Surrogate-model predictions

Crystal, Space group, System, Functional, Remark, E(0/−) - E_VBM [eV]
monoclinic HfO2, P21/c, K on Hf's site next to W on Hf's site, estimated HSE06 hybrid DFT, shallow levels aren't counted, 1.32